amorphous Al66Mg24Zr6B4 oxide by ML-DFT (r2SCAN) (remark: a learned potential made the glass) -> static dielectric constant 9.3
amorphous Al49Si26Lu14Ba11 oxide by ML-DFT (r2SCAN) (remark: a learned potential made the glass) -> static dielectric constant 8.4
amorphous Al81Pb13Si6 oxide by ML-DFT (r2SCAN) (remark: a learned potential made the glass) -> static dielectric constant 9.7
a-Sb₆₅S₃₅ by ML-DFT (r2SCAN) (remark: a learned potential made the glass) -> static dielectric constant 34.1
a-Bi₂O₃-B₂O₃-K₂O (43 mol% B₂O₃ and 8 mol% K₂O, balance Bi₂O₃) by ML-DFT (r2SCAN) (remark: a learned potential made the glass) -> static dielectric constant 16.4
a-SnO₂-HfO₂-SiO₂ (18 mol% HfO₂ and 16 mol% SiO₂, balance SnO₂) by ML-DFT (r2SCAN) (remark: a learned potential made the glass) -> static dielectric constant 13.4
a-Te₃₆Se₂₈Sb₂₀Ge₁₆ by ML-DFT (r2SCAN) (remark: a learned potential made the glass) -> static dielectric constant 25.0
amorphous MgO-doped ZrO₂ (19 mol% MgO) by ML-DFT (r2SCAN) (remark: a learned potential made the glass) -> static dielectric constant 22.3
a-SiO₂-B₂O₃-ZrO₂ (17.9 mol% ZrO₂ and 11.7 mol% B₂O₃, balance SiO₂) by ML-DFT (r2SCAN) (remark: a learned potential made the glass) -> static dielectric constant 5.14
a-SiO₂-CaO-TiO₂ (32 mol% CaO and 3 mol% TiO₂, balance SiO₂) by ML-DFT (r2SCAN) (remark: a learned potential made the glass) -> static dielectric constant 7.10
amorphous Nb95Ti5 oxide by ML-DFT (r2SCAN) (remark: a learned potential made the glass) -> static dielectric constant 24.9
amorphous Si90B10 oxynitride with 19% N by ML-DFT (r2SCAN) (remark: a learned potential made the glass) -> static dielectric constant 4.39
amorphous Si65B21P14 oxide by ML-DFT (r2SCAN) (remark: a learned potential made the glass) -> static dielectric constant 3.83
a-Al₀.₄₆Si₀.₂₇Hf₀.₂₇O₀.₇₁N₀.₇₁ by ML-DFT (r2SCAN) (remark: a learned potential made the glass) -> static dielectric constant 12.4
amorphous Y₂O₃-doped PbO (6.4 mol% Y₂O₃) by ML-DFT (r2SCAN) (remark: a learned potential made the glass) -> static dielectric constant 18.9
a-Sc₀.₈₂B₀.₁₈O₁.₅ by ML-DFT (r2SCAN) (remark: a learned potential made the glass) -> static dielectric constant 17.0
amorphous Pb41Si29Zr22Ta8 oxide by ML-DFT (r2SCAN) (remark: a learned potential made the glass) -> static dielectric constant 15.9
amorphous Zn63Si18Se14Al5 oxide by ML-DFT (r2SCAN) (remark: a learned potential made the glass) -> static dielectric constant 10.0
amorphous In50Ga20Sn19Hf11 oxide by ML-DFT (r2SCAN) (remark: a learned potential made the glass) -> static dielectric constant 15.5
a-ZrO₂-Bi₂O₃-HfO₂ (16.3 mol% Bi₂O₃ and 12.8 mol% HfO₂, balance ZrO₂) by ML-DFT (r2SCAN) (remark: a learned potential made the glass) -> static dielectric constant 24.8
a-Te₅₃Ge₃₀Sb₁₇ by ML-DFT (r2SCAN) (remark: a learned potential made the glass) -> static dielectric constant 39.5
a-Mo₄₇H₃₉C₁₄ (ρ = 1.766 g/cm³) by ML-DFT (r2SCAN) (remark: a learned potential made the glass) -> static dielectric constant 14.0
a-S₅₇Bi₃₈As₅ by ML-DFT (r2SCAN) (remark: a learned potential made the glass) -> static dielectric constant 23.2
amorphous Si67Cu15H12O6 at 2.380 g/cm³ by ML-DFT (r2SCAN) (remark: a learned potential made the glass) -> static dielectric constant 16.3